Estimates for ideal, clean interfaces

We ran surrogate r2SCAN+rVV10 on Ta₄AlC₃(0001)/Hf₂Ge(211) and found that its work of separation is 4.37 J/m². When Nb₃S₄(112̄0)/Co₂MnAl(110) is calculated with surrogate r2SCAN+rVV10, the work of separation is 1.69 J/m². When TaRu(111)/HfW₂(100) is calculated with surrogate r2SCAN+rVV10, the work of separation is 5.55 J/m². When Pm-3m Cu3Au(100) on P42/nmc HfO2(001) is calculated with surrogate r2SCAN+rVV10 (remark: this method failed a lab check: work of separation), the work of separation is 1.19 J/m². We ran surrogate r2SCAN+rVV10 on Ru₇B₃(0001)/Yb(111) and found that its work of separation is 3.71 J/m². When ThRh₃(110)/CuInSe₂(110) is calculated with surrogate r2SCAN+rVV10 (remark: this method failed a lab check: work of separation), the work of separation is 2.66 J/m². When BaBiO₃(101̄)/FeGa₃(101) is calculated with surrogate r2SCAN+rVV10, the work of separation is 2.43 J/m². We ran surrogate r2SCAN+rVV10 on NbAu₂(112̄0)/BaTe(100) (remark: this method failed a lab check: work of separation) and found that its work of separation is 1.15 J/m².